Properties predicted by machine learning for known or invented materials (not first-principles results):

ML-r2SCAN+rVV10 predicts that amorphous Hf0.57Sc0.32Al0.11O0.71N0.71 (remark: a learned potential made the glass) has an elastic modulus (E) of 158 GPa. ML-r2SCAN+rVV10 gives the (210) surface of Na2ZrSnO4 (space group P2/c) an ionisation energy of 4.1 eV.